Estimates, from a fitted model

# ML-estimated Debye θ [K]; ML-estimated melting point [K]; ML-estimated bulk modulus [GPa]
YMn2Ir is 274, 1660, 114
Ti4Pd2O (Fd-3m, no. 227) is 313, 1764, 187
Cd3Se4 is 176, 1089, 39.2
chalcopyrite MgGeSb2 is 233, 765, 48.9
Ta3Te4O14 is 274, 1313, 47.4
Cs0.85F3NiRb0.15 is 274, 1196, 41.6
OI is 148, 456, 14.6
Zr2Pt3Si5 is 360, 1831, 188
Ca5AgCd3 is 218, 917, 34.2
CeY2C is 229, 1595, 53
Cd2SiGeP4 is 351, 1202, 83
SAs2 is 185, 632, 13.3
Mg3Y2O6 is 615, 2230, 139
Sr5Ca4InP7 is 308, 1631, 46.9
SrNi2Sb2 (C2/m, no. 12) is 230, 1420, 62
YAsAg4 is 216, 1312, 83
Hf2.38Ni2Sn0.62 is 290, 1800, 152
V2Cu8S8Cl7 is 252, 846, 38.4
Tm0.5Lu1.5O3 is 382, 2662, 154
Pd2NiAl is 346, 1530, 172
Eu2Ge3Pd is 243, 1386, 65
Sr6Li10Bi2Se5S9 is 277, 1310, 39.2
Pd0.95Au0.05 is 270, 1728, 191
Cd3SnC is 211, 728, 63